Estimates for ideal, clean interfaces

At the estimated r²SCAN+rVV10 level, trigonal La₂O₃(0001) on a NaInSe₂(101̄1) substrate shows a separation work of 0.61 J/m^2.

According to estimated r²SCAN+rVV10, LiPb(112̄0) on a PbF₂(111) substrate (remark: this method failed a lab check: work of separation) has a separation work of 0.82 J/m^2.

According to estimated r²SCAN+rVV10, R3m MoS2(0001) on P-3m1 La2O2S(0001) has a separation work of 0.39 J/m^2.

According to estimated r²SCAN+rVV10, YSe(100) on a Ba₂MgWO₆(100) substrate (remark: this method failed a lab check: work of separation) has a separation work of 2.28 J/m^2.

At the estimated r²SCAN+rVV10 level, SrZnO₂(001) on a BP(111)A substrate shows a separation work of 2.56 J/m^2.

At the estimated r²SCAN+rVV10 level, Pt(111) on a ThNiSn(110) substrate (remark: this method failed a lab check: work of separation) shows a separation work of 3.84 J/m^2.

At the estimated r²SCAN+rVV10 level, Im-3m Fe(111) on P-3m1 TiS2(0001) (remark: this method failed a lab check: work of separation) shows a separation work of 1.86 J/m^2.

According to estimated r²SCAN+rVV10, Ag(111)/In₂O₃(011̄2) (corundum structure) (remark: this method failed a lab check: a work of adhesion's change between two substrates) has an ideal work of separation (W_sep) of 1.3 J/m^2.

According to estimated r²SCAN+rVV10, Fm-3m Th(100) on P63/mmc BaAgSb(10-10) (remark: this method failed a lab check: work of separation) has a separation work of 1.11 J/m^2.

According to estimated r²SCAN+rVV10, TiRe(110) on a RbNdSe₂(0001) substrate (remark: this method failed a lab check: work of separation) has a separation work of 0.49 J/m^2.

According to estimated r²SCAN+rVV10, TiAl(101) on a SmRh(110) substrate has a separation work of 3.04 J/m^2.

At the estimated r²SCAN+rVV10 level, ZnPtF₆(011̄2) on an AlInN₂(010) [wurtzite (10-10)] substrate shows a separation work of 1.15 J/m^2.